{"compound": "C18H10Cl8ZnF4N2S2", "space_group": "P-1, #2", "method": "ML-r2SCAN+rVV10", "predicted gap slope with log volume [eV]": 0.43}
{"compound": "Ba3Au4P2", "space_group": "C2/m, #12", "method": "ML-DFT-r2SCAN", "elastic constant (C11) [GPa]": 101}
{"compound": "CuIn5Se8", "space_group": "P-42m", "method": "ML-r2SCAN+rVV10 shifted to the HSE06 gap", "refractive index at 589 nm": 2.99}
{"compound": "Li7Ca6Tl3AuI23", "space_group": "R3", "method": "ML-DFT-r2SCAN", "r2SCAN gap without the coupling [eV]": 2.66}
{"compound": "Cs7RbSc2Sb14F56", "space_group": "P2_1/c, #14", "method": "ML-r2SCAN+rVV10", "volume [Å³ per atom]": 17.5}
{"compound": "C19H14O2F3", "space_group": "P-1", "method": "ML-r2SCAN+rVV10", "distance to the next valence band [eV]": 0.331}
{"compound": "Gd2ZnO4", "space_group": "C2/m", "system": "(001) surface", "method": "ML-DFT-r2SCAN", "predicted gap at face [eV]": 3.38}
{"compound": "Ba5ReGe3O13", "space_group": "P-1, #2", "method": "ML-DFT-r2SCAN", "hydrostatic bulk modulus [GPa]": 79}